Neural-network predictions for possibly hypothetical materials (not calculations):

Within ML-r2SCAN+rVV10, monoclinic O4Rb4Si [P21/c, #14] is found to have a universal anisotropy index of 0.75.

Within ML-r2SCAN, tetragonal AuCo2Sc5 [I4/mcm, #140] is found to have a universal anisotropy index of 2.37.

orthorhombic BaCoO5Sm2 [Immm, #71] was studied in ML-r2SCAN+U, where its universal anisotropy index equals 0.80.

Within ML-r2SCAN, orthorhombic F3O2RbW [Imma, #74] is found to have a universal anisotropy index of 2.9.

Within ML-r2SCAN, orthorhombic MoNi6Sn [Pmm2, #25] is found to have a universal anisotropy index of 0.43.

monoclinic CdSe4Sn2 [C2, #5] was studied in ML-r2SCAN+rVV10, where its universal anisotropy index equals 2.82.

Within ML-r2SCAN, orthorhombic Li4S4Sn [Pnma, #62] is found to have a universal anisotropy index of 0.37.

Within ML-r2SCAN, monoclinic InNdO6Sr2 [P21/c, #14] is found to have a universal anisotropy index of 0.153.

Within ML-r2SCAN, hexagonal Al3Cu2Pd9Si7 [P-6, #174] is found to have a universal anisotropy index of 0.52.

ThH2CP2O6 [Cm] was studied in ML-r2SCAN+U, where its universal anisotropy index equals 1.45.

cubic Ge8In5Zn [F-43m, #216] was studied in ML-r2SCAN, where its universal anisotropy index equals 0.94.

Within ML-r2SCAN, tetragonal Pt3V2Zn [P4/mmm, #123] is found to have a universal anisotropy index of 0.64.

ThSi2 [Pnma] was studied in ML-r2SCAN, where its universal anisotropy index equals 0.44.

rhombohedral Au2C3Mg5 [R-3m, #166] was studied in ML-r2SCAN, where its universal anisotropy index equals 3.3.

monoclinic N2O3TaY6 [C2/m, #12] was studied in ML-r2SCAN, where its universal anisotropy index equals 0.199.

tetragonal GeScY [I4/mmm, #139] was studied in ML-r2SCAN, where its universal anisotropy index equals 0.198.

rhombohedral Ge2Hf2Rh3 [R-3m, #166] was studied in ML-r2SCAN, where its universal anisotropy index equals 1.18.

Ni2Cr [Cmmm] was studied in ML-r2SCAN, where its universal anisotropy index equals 0.84.

Ca2CrNb2O8 [P-1] was studied in ML-r2SCAN+U, where its universal anisotropy index equals 1.92.

rhombohedral CaF6Mo [R-3, #148] was studied in ML-r2SCAN+U, where its universal anisotropy index equals 8.3.

rhombohedral MgRh4ZnZr2 [R-3m, #166] was studied in ML-r2SCAN, where its universal anisotropy index equals 0.054.

Within ML-r2SCAN, orthorhombic HgSn [Pmma, #51] is found to have a universal anisotropy index of 2.9.

Within ML-r2SCAN, Y3Cu2In4 [C2/m] is found to have a universal anisotropy index of 0.36.

cubic BaSe4Zn3 [P-43m, #215] was studied in ML-r2SCAN, where its universal anisotropy index equals 0.71.